Estimated by a model fitted to DFT

{"compound": "monoclinic HfO2", "system": "extra Ni atom between lattice sites and a single Lu atom replacing Hf side by side", "method": "ML-HSE06", "remark": "shallow levels aren't counted", "position of the +2/+1 level above the VBM [eV]": 1.31}
{"compound": "monoclinic ZrO2", "system": "Te at a site normally held by O immediately neighbouring Ti occupying one Zr site", "method": "ML-predicted HSE06", "remark": "shallow levels aren't counted", "+4/+2 thermodynamic level below the CBM [eV]": 3.95}
{"compound": "SiC", "space_group": "P63mc", "system": "substitutional Ti on the C sublattice diffusing with a C vacancy with charge +1, 4H", "method": "estimated r2SCAN", "hopping barrier for long-range diffusion [eV]": 4.43}
{"compound": "diamond cubic Si", "space_group": "Fd-3m", "system": "Bi at a site normally held by Si and a single Cu interstitial on neighbouring sites", "method": "ML-HSE06", "binding energy (positive if they attract) (Bi_Si(+1) + Cu_i(0) → Bi_Si–Cu_i(+1)) [eV]": 0.02}
{"compound": "anatase TiO2", "system": "Cl at an interstitial site in the first coordination shell of substitutional Si on the Ti site", "method": "ML-HSE06", "binding energy (positive if they attract) (between neutral defects) [eV]": 0.38}
{"compound": "α-quartz silica", "system": "defect pair of a Sn dopant on a Si site and vanadium at an interstitial site", "method": "ML-predicted HSE06 hybrid DFT", "complex binding energy (Fermi energy at the conduction band edge, isolated defects minus complex) [eV]": 0.81}